Estimates for ideal, clean interfaces

Calculations on the WC(10-10)/LiZn(100) interface with ML-predicted r2SCAN+rVV10 yield a work of separation (WoS) of 2.63 J/m2.
With ML-predicted r2SCAN+rVV10, we obtain for the TiTe2(0001)/PdSi(101) interface a work of separation (WoS) of 0.88 J/m2.
Calculations on the PtSi(101)/Co2FeAl(110) interface with ML-predicted r2SCAN+rVV10 yield a work of separation (WoS) of 3.42 J/m2.
With ML-predicted r2SCAN+rVV10, we obtain for the PdCoO2(01-12)/ThSe(100) interface a work of separation (WoS) of 2.83 J/m2.
With ML-predicted r2SCAN+rVV10, we obtain for Fm-3m Co2MnSi(110) on P-4m2 HgCdTe2(001) [zincblende (100)] (remark: this method failed a lab check: work of separation) a work of separation (WoS) of 1.15 J/m2.
With ML-predicted r2SCAN+rVV10, we obtain for the TiRu(111)/CoSi2(111) interface a work of separation (WoS) of 4.19 J/m2.
Calculations on the triclinic HfZrO4(001) [baddeleyite (001)]/Zr3GeO8(001) interface with ML-predicted r2SCAN+rVV10 yield a work of separation (WoS) of 3.28 J/m2.
Calculations on Im-3m Mo(100) on Pnma LaRhO3(001) with ML-predicted r2SCAN+rVV10 (remark: this method failed a lab check: work of separation) yield a work of separation (WoS) of 4.41 J/m2.
Calculations on P63/mmc Zn(0001) on Pm-3m YbHg(100) with ML-predicted r2SCAN+rVV10 yield a work of separation (WoS) of 2.04 J/m2.
Calculations on I41/a CaWO4(001) on P21/m ZrS3(001) with ML-predicted r2SCAN+rVV10 yield a work of separation (WoS) of 0.25 J/m2.
With ML-predicted r2SCAN+rVV10, we obtain for the Cu2ZnGeTe4(001)/BaO(100) interface a work of separation (WoS) of 0.99 J/m2.
Calculations on the Nb3B2(110)/MoP(10-10) interface with ML-predicted r2SCAN+rVV10 yield a work of separation (WoS) of 4.56 J/m2.